Surrogate-model predictions

According to surrogate r²SCAN+rVV10, Fm-3m Fe3Al(111) on Cmcm CaSO4(100) (remark: this method failed a lab check: work of separation) has an ideal work of separation (W_sep) of 0.72 J/m2.

At the surrogate r²SCAN+rVV10 level, titanium nitride (001)/BaO-terminated cubic perovskite-structured barium stannate (001) (remark: this method failed a lab check: a work of adhesion's change between two substrates) shows a separation work of 0.9 J/m2.

At the surrogate r²SCAN+rVV10 level, the Cmcm YGe3 (010)/Pm-3m ZrRu (110) interface shows an ideal work of separation (W_sep) of 3.73 J/m2.

According to surrogate r²SCAN+rVV10, the Cmcm SrSn (001)/Imma BaAg2 (121) interface has an ideal work of separation (W_sep) of 1.29 J/m2.

At the surrogate r²SCAN+rVV10 level, the Pm-3m LuMg (100)/Fm-3m yttrium monoselenide (100) interface shows an ideal work of separation (W_sep) of 1.4 J/m2.

At the surrogate r²SCAN+rVV10 level, the Pn-3m cuprous oxide (111)/P-3m1 calcium magnesium nitride (0001) interface shows an ideal work of separation (W_sep) of 1.58 J/m2.

At the surrogate r²SCAN+rVV10 level, Pm-3m MgAu(111) on P-3m1 NiTe2(0001) shows an ideal work of separation (W_sep) of 1.04 J/m2.

According to surrogate r²SCAN+rVV10, Os(0001) on CeO2(110) (fluorite structure) (remark: this method failed a lab check: a work of adhesion's change between two substrates) has a separation work of 1.72 J/m2.

According to surrogate r²SCAN+rVV10, ruthenium (0001)/C49-structured zirconium disilicide (001) (remark: this method has passed no lab check, and failed one on pairs that react) has a separation work of 4.27 J/m2.

According to surrogate r²SCAN+rVV10, the P-3m1 silver subfluoride (10-10)/Pnma dinickel germanide (101) interface has an ideal work of separation (W_sep) of 1.7 J/m2.

According to surrogate r²SCAN+rVV10, the Fm-3m silver (100)/C2 Ni5Ge3 (100) interface has an ideal work of separation (W_sep) of 2.39 J/m2.

At the surrogate r²SCAN+rVV10 level, P3121 BeF2(01-11) on Fm-3m MgO(100) shows an ideal work of separation (W_sep) of 0.87 J/m2.